At the ML-DFT (r2SCAN) level, LaYRhAl4Si2 [I4mm] shows an estimated electronic band gap of 0.00 eV. At the ML-r2SCANh level, monoclinic AlCdKTe3 [#15] shows an estimated electronic band gap of 2.58 eV.